Neural-network predictions for materials that may not exist (not simulated directly):

Q: What does ML-DFT-r2SCAN give for ScZrCo2Si2C in Cm, monoclinic?
A: The formation energy is -0.71 eV per atom.

Task: estimate the ML-RPBE result for the Nb5N2 (001) surface in P21, monoclinic.
Answer: adsorption energy of N by RPBE -2.02 eV

Q: What does ML-HSE06 with spin-orbit coupling where it matters, over all directions give for ZnInNO in Immm, orthorhombic (carriers: electrons)?
A: The electron effective mass is 0.144 electron masses.

Task: estimate the ML-r2SCAN+rVV10 result for amorphous Ga58Ge37Ba5 oxide (remark: a learned potential made the glass).
Answer: Young's modulus 84 GPa

Q: What does ML-DFT-r2SCAN give for Te0.48Nb0.28Ta0.12Bi0.12O2.14 glass (remark: a learned potential made the glass)?
A: The static dielectric constant is 24.8.

Q: What does ML-DFT-r2SCAN give for TeLaTaO6 in P42nm, tetragonal?
A: The static dielectric constant is 35.6.

Task: estimate the ML-DFT-r2SCAN result for amorphous Si44Al40La16 oxynitride with 8% N (remark: a learned potential made the glass).
Answer: estimated gap with tail states 3.70 eV

Q: What does ML-r2SCAN+rVV10 give for Be(0001)/WO3(001) (remark: this method failed a lab check)?
A: The work of separation is 1.12 J/m².

Q: What does ML-DFT-r2SCAN give for Ca3BiS3Br3 in Pnma, orthorhombic (remark: without LO-TO splitting)?
A: The highest zone-center phonon is 331 cm⁻¹.

Q: What does ML-DFT-r2SCAN give for the Ba2InGaO5 (10-12) surface in P63/mmc, hexagonal (from the bulk band edges)?
A: The ionization energy is 4.90 eV.

Task: estimate the ML-DFT-r2SCAN result for K2TaCl6 in I4/mmm, tetragonal (remark: without LO-TO splitting).
Answer: highest zone-center phonon 346 cm⁻¹

Q: What does ML-r2SCAN+rVV10 give for Zn0.57Sn0.34Si0.06In0.03O1.42 glass (remark: a learned potential made the glass)?
A: The Young's modulus is 108 GPa.

Q: What does ML-DFT-r2SCAN give for a neutral iridium-site vacancy in Sr2Ca6IrPd in Fm-3m, cubic (in the iridium-rich limit)?
A: The formation energy is 1.55 eV.

Task: estimate the ML-r2SCAN+rVV10 result for K2LiBi in Cmcm.
Answer: bulk modulus 14.1 GPa

Q: What does ML-DFT-r2SCAN give for NiSn2P3 in Imm2, orthorhombic?
A: The bulk modulus is 79 GPa.

Task: estimate the ML-r2SCAN with HSE06 band edges result for PtSn on a Si(110) substrate (remark: this method failed a lab check).
Answer: electron barrier 0.69 eV